Predictions of a model fitted to DFT for materials that may not exist (not first-principles results):

CaAlC2 (P1), (100) surface by ML-r²SCAN+rVV10 => γ_surf 1.24 J m-2
potassium aluminum molybdate (P-1, No. 2), (001) surface plane by ML-r2SCAN => γ_surf 0.26 J m-2
Mg4In10Ga (I4/m), (310) surface by ML-r2SCAN => γ_surf 0.52 J m-2
In2GeTe (I-42d), (110) surface by ML-r²SCAN+rVV10 => γ_surf 0.59 J m-2